According to ML-r²SCAN+rVV10, monoclinic Bi6TeAu2Se (Pm) has a resistivity times mean free path along worst axis of 45.3 ×10⁻¹⁶ Ω m². According to ML-r2SCAN, La3IrIn3Ga2 (P-62m) has a resistivity times mean free path along worst axis of 32.3 ×10⁻¹⁶ Ω m². According to ML-r2SCAN, rhombohedral Ca3Pd8Au (R3m) has a resistivity times mean free path along worst axis of 19.1 ×10⁻¹⁶ Ω m². At the ML-r2SCAN level, ThAl2V10Pt4W10 (P3m1) shows a resistivity times mean free path along worst axis of 38.7 ×10⁻¹⁶ Ω m². According to ML-r2SCAN, monoclinic CuSrAu (P21/m) has a resistivity times mean free path along worst axis of 27.4 ×10⁻¹⁶ Ω m². At the ML-r2SCAN level, NbNi2Zr (I4/mmm) shows a resistivity times mean free path along worst axis of 12.2 ×10⁻¹⁶ Ω m². At the ML-r2SCAN level, orthorhombic RhIr5Al6 (Cmmm) shows a resistivity times mean free path along worst axis of 23.0 ×10⁻¹⁶ Ω m². According to ML-r2SCAN, orthorhombic ScZn5Al2 (Fmmm) has a resistivity times mean free path along worst axis of 17.9 ×10⁻¹⁶ Ω m². According to ML-r2SCAN, V3Sn2GeW6 (P-1) has a resistivity times mean free path along worst axis of 28.2 ×10⁻¹⁶ Ω m². At the ML-r2SCAN level, tetragonal Zr2Ge (I4/mmm) shows a resistivity times mean free path along worst axis of 20.2 ×10⁻¹⁶ Ω m². According to ML-r²SCAN+rVV10, monoclinic CaLa5Sb2O4 (C2/m) has a resistivity times mean free path along worst axis of 221 ×10⁻¹⁶ Ω m². At the ML-r2SCAN level, LaHfCoCuSb22 (Amm2) shows a resistivity times mean free path along worst axis of 86 ×10⁻¹⁶ Ω m².